Properties predicted by machine learning for materials that may not exist (not first-principles results)

When a (010) slab of U₂Fe₃Si₅ (Ibam, orthorhombic) is calculated with ML-r²SCAN, the vacuum work function is 3.99 eV.
We ran ML-r²SCAN on a (100) slab of PdMg₄Sn₂ (P4₂/mnm, tetragonal) and found that its vacuum work function is 3.69 eV.
We ran ML-r2SCAN+rVV10 on a (011) slab of Nb₇Si₈PO₃₂ (Fmm2, orthorhombic) and found that its vacuum work function is 5.13 eV.
When the (001) surface of FePd3Pt2 (Cmmm) is calculated with ML-r²SCAN, the vacuum work function is 4.90 eV.
When the (10-1) surface of Sc2Ru4Ga3 (C2/m) is calculated with ML-PBEsol, the vacuum work function is 3.99 eV.
We ran ML-PBEsol on a (211) slab of CsMoO₃ (Pm-3m, cubic) and found that its vacuum work function is 3.17 eV.
When a (010) slab of LaMnC₂ (Cc, monoclinic) is calculated with ML-r²SCAN, the vacuum work function is 2.74 eV.
When a (20-21) slab of YSc₂ (P6/mmm, hexagonal) is calculated with ML-r²SCAN, the vacuum work function is 3.20 eV.